Q: What does ML-DFT-r2SCAN give for GaTi₄C₂ (R3̄m, #166)?
A: The ΔHf is -0.77 eV atom⁻¹.

Task: estimate the ML-HSE06+SOC result for the CdS₁₋ₓSeₓ (x = 0.375)/MgS₁₋ₓTeₓ (x = 0.375) heterojunction (substrate: InP(001)) (remark: this method failed a lab check).
Answer: CBO (MgS₀.₆₂₅Te₀.₃₇₅ relative to CdS₀.₆₂₅Se₀.₃₇₅) 1.46 eV

Task: estimate the ML-DFT-HSE06 result for CsAuI₄O₁₂ (C2, #5).
Answer: ε∞ 3.59

Q: What does ML-DFT-r2SCAN give for Sn₇PdSr₁₆O₃₂ (P2/m, #10) (remark: without LO-TO splitting)?
A: The highest optical phonon frequency at Γ is 708 cm⁻¹.

Q: What does ML-r2SCAN with HSE06 band edges give for a TaAl₃/O-terminated diamond(001) stack (remark: this method failed a lab check)?
A: The Schottky barrier Φn is 3.11 eV.

Task: estimate the ML-DFT-r2SCAN result for Ca2GaAl5 (Cmcm).
Answer: ΔHf -0.29 eV atom⁻¹

Q: What does ML-RPBE give for a (310)-oriented surface of NdLiP₄O₁₂ (C2/c, #15)?
A: The adsorption energy of CH₃ calculated with the RPBE functional is 1.47 eV.

Task: estimate the ML-DD-RSH-CAM result for V on Mo's site in MoS2 (P63/mmc) (remark: further charges may be stable).
Answer: (0/-) thermodynamic transition level above the valence band edge 0.13 eV

Q: What does ML-r2SCAN+rVV10 give for C₆F₅NO₅Cr (P1̄, #2)?
A: The effective mass (holes) is 24.7 m0.

Task: estimate the ML-DFT-HSE06 result for Ge–Si–Se glass (34 at.% Ge, 8 at.% Si and 58 at.% Se) (remark: a learned potential made the glass).
Answer: predicted band gap Eg excluding band-tail states 2.17 eV

Task: estimate the ML-DFT-r2SCAN result for Sn on CdSe(10-10).
Answer: interfacial energy γ 0.32 J/m²

Q: What does ML-r2SCAN+rVV10 give for bilayer BiSCl (remark: this method failed a lab check)?
A: The work of adhesion (Wad) is 0.274 J/m².

Q: What does ML-r2SCAN with HSE06 band edges give for Hg vacancy in Cu6Hg3As4S12 (R3) (in the growth that favours it most) (remark: further charges may be stable)?
A: The formation energy ΔEf with the Fermi level at the center of the bandgap is 0.20 eV.

Task: estimate the ML-RPBE result for a (110)-oriented surface of Mo₃Ta₄La (Im3̄m, #229).
Answer: ΔE_S (RPBE) -3.14 eV

Q: What does ML-DFT-HSE06 give for silicon strontium niobium oxide glass (Sr/(Si+Sr+Nb) = 0.04, Nb/(Si+Sr+Nb) = 0.04) (remark: a learned potential made the glass)?
A: The predicted Eg (with band tails) is 5.17 eV.

Task: estimate the ML-DFT-r2SCAN result for a TaCr₂/BP(001) stack.
Answer: interfacial energy γ 1.43 J/m²

Q: What does ML-r2SCAN with HSE06's shift give for Ti-Hf-Si-O glass (cation ratio Ti:Hf:Si = 78:14:8) (remark: a learned potential made the glass; this method failed a lab check)?
A: The predicted Tauc gap is 4.10 eV.

Task: estimate the ML-r2SCAN with HSE06 band edges result for a phosphorus dopant on a silicon site (PSi) in Ga₂MgSiAs₄ (I4̄2m, #121) (remark: further charges may be stable).
Answer: (+/0) thermodynamic transition level above the valence band edge 1.45 eV

Q: What does ML-DFT-r2SCAN give for Ir₄CaAs₃ (P4/mmm, #123)?
A: The bulk modulus K is 149 GPa.

Task: estimate the ML-r2SCAN+U result for Ni₂Mn₃NbP₆O₂₄ (P1, #1).
Answer: G 47.0 GPa

Task: estimate the ML-r2SCAN+rVV10 result for C18H12Se6O4Mn (C2).
Answer: electron effective mass m* 5.8 m0

Task: estimate the ML model of a learned potential result for Ge–Sb–S glass (8 at.% Ge, 14 at.% Sb and 78 at.% S).
Answer: ρ_mass 2.85 g/cm³

Task: estimate the ML model of a dielectric-dependent hybrid+SOC result for the SrₓPb₁₋ₓHfO₃ (x = 0.5)/KTaₓSb₁₋ₓO₃ (x = 0.5) heterojunction (substrate: KTaO₃(001)) (remark: this method failed a lab check).
Answer: CBO (KTa₀.₅Sb₀.₅O₃ relative to Sr₀.₅Pb₀.₅HfO₃) -0.17 eV

Q: What does ML-r2SCAN, quasi-harmonic to first order give for Ni₇Mn (Fm3̄m, #225)?
A: The average linear CTE at 300 K (r2SCAN) is 10.8 ppm/°C.

Task: estimate the ML-DFT-r2SCAN result for a (100)-oriented surface of Zn₂LiTa₄ (Cmmm, #65).
Answer: specific surface energy 2.07 J/m²

Q: What does ML-DFT-r2SCAN give for Sn₂Al₄Sb₂Te₃S₂ (P1̄, #2)?
A: The static dielectric constant ε0 is 12.9.

Q: What does ML-DFT-r2SCAN give for IrNi₂Li (C2/m, #12) (remark: without LO-TO splitting)?
A: The highest optical phonon frequency at Γ is 378 cm⁻¹.

Task: estimate the ML-DFT-r2SCAN result for Fe–B–P glass (51 at.% Fe, 25 at.% B and 24 at.% P) (remark: a learned potential made the glass).
Answer: mass density ρm 6.16 g/cm³

Task: estimate the ML-DFT-r2SCAN result for the (0001) surface of AlAs (P63mc) (from the bulk band edges).
Answer: IP 5.55 eV

Q: What does ML-r2SCAN with HSE06's shift give for BiBaOx glass (Bi:Ba = 61:39) (remark: a learned potential made the glass; this method failed a lab check)?
A: The predicted Tauc gap is 3.05 eV.

Q: What does ML-DFT-r2SCAN give for a (100)-oriented surface of La₃CS₂ (Cmmm, #65)?
A: The specific surface energy is 0.57 J/m².

Q: What does ML-r2SCAN+rVV10 with HSE06 band edges give for the tetragonal ZrAl₃(001)/orthorhombic CaCl₂(110) contact (remark: this method failed a lab check)?
A: The Schottky barrier Φn is 2.40 eV.